Approximate values: calculated results with some random noise added.

For the (Zr(Ga)–Vac(Ga)) defect complex in beta-Ga2O3 (remark: the host may rearrange around Zr_Ga–v_Ga(+1); Zr_Ga–v_Ga can rearrange into a lower defect; v_Ga can rearrange into a lower defect), the approximate PBE0 binding energy (positive if they attract) (Zr_Ga(+1) + v_Ga(0) → Zr_Ga–v_Ga(+1)) is about 0.5 eV.
Note on the (F(O)–Vac(Ti)) defect complex in anatase (TiO2) (remark: the host may rearrange around F_O–v_Ti(+1); the host may rearrange around v_Ti(0)): binding energy (positive if they attract) (F_O(+1) + v_Ti(0) → F_O–v_Ti(+1)) with approximate DFT-r2SCAN is about 0.3 eV.
Here the binding energy (positive if they attract) (P_In(+1) + Se_P(+1) → P_In–Se_P(+2)) for the (P(In)–Se(P)) defect complex in zincblende InP (F-43m) is given by approximate DFT-r2SCAN as -0.02 eV.
Density functional theory with approximate DFT-HSE06 puts the binding energy (positive if they attract) (Fermi level at the host's own trapped hole's level) for the (Hf(In)–Zn(In)) defect complex in cubic In2O3 (remark: the host may rearrange around Zn_In(+1)) at -0.7 eV.
The approximate DFT-r2SCAN number for the binding energy (positive if they attract) (Mg_Hf(-2) + Ti_Hf(-2) → Mg_Hf–Ti_Hf(-4)) of Mg on Hf's site next to Ti on Hf's site in HfZrO4 (Pc, an ordered alloy) is -0.87 eV.
The value we adopt for the approximate DFT-HSE06 binding energy (positive if they attract) (In_Si(-1) + Co_i(+1) → In_Si–Co_i(0)) of In on Si's site next to interstitial Co in diamond cubic Si (Fd-3m) is about 0.44 eV.
Q: What is the approximate DFT-HSE06 binding energy (positive if they attract) (v_Se(0) + H_i(-1) → v_Se–H_i(-1)) for the (Vac(Se)–H(i)) defect complex in zincblende ZnSe? A: 1.27 eV.
If approximate DFT-HSE06 is used for Al on Y's site next to a vacancy of O in cubic Y2O3 (Ia-3), the resulting binding energy (positive if they attract) (Al_Y(0) + v_O(0) → Al_Y–v_O(0)) is 0.3 eV.
The approximate PBE0 result for the binding energy (positive if they attract) (Ge_In(+1) + Mo_In(+2) → Ge_In–Mo_In(+3)) of the (Ge(In)–Mo(In)) defect complex in bixbyite In2O3 is about -0.43 eV.
The approximate DFT-HSE06 binding energy (positive if they attract) (C_O(+5) + Ge_Ga(+1) + h⁺ → C_O–Ge_Ga(+7)) for the (C(O)–Ge(Ga)) defect complex in beta-Ga2O3 (remark: the host may rearrange around C_O–Ge_Ga(+7); C_O–Ge_Ga(+7) may not be converged; C_O(+5) may not be converged) is -0.5 eV.
Q: What is the approximate DFT-HSE06 binding energy (positive if they attract) (B_Si(-1) + Pt_Si(+2) → B_Si–Pt_Si(+1)) for the (B(Si)–Pt(Si)) defect complex in diamond cubic Si? A: about 0.49 eV.
The entry for the (F(O)–F(O)) defect complex in θ-Al2O3 records the approximate PBE0 binding energy (positive if they attract) (F_O(-1) + F_O(0) → F_O–F_O(-1)) as 1.1 eV.
Here the binding energy (positive if they attract) (Fermi level at the valence band's top) for N on S's site next to N on S's site in 2H-WS2 (P63/mmc) is given by approximate DFT-HSE06 as 0.40 eV.
Result for the (Si(Ge)–Y(Ge)) defect complex in α-quartz GeO2 (remark: Si_Ge–Y_Ge can rearrange into a lower defect; Y_Ge can rearrange into a lower defect), approximate DFT-r2SCAN level, binding energy (positive if they attract) (Si_Ge(0) + Y_Ge(-1) → Si_Ge–Y_Ge(-1)): about 0.21 eV.
What does approximate DFT-HSE06 give for the binding energy (positive if they attract) (Fermi level at the valence band's top) of the (C(Si)–Vac(O)) defect complex in α-quartz SiO2 (remark: C_Si–v_O(+2) may not be converged)? about 2.78 eV.
Within the approximate DFT-r2SCAN approximation, the binding energy (positive if they attract) (Ga_As(0) + Sn_Ga(+1) → Ga_As–Sn_Ga(+1)) for Ga on As's site next to Sn on Ga's site in zinc-blende GaAs (F-43m) (remark: Ga_As–Sn_Ga(+1) can rearrange into a lower defect) takes the value 0.3 eV.
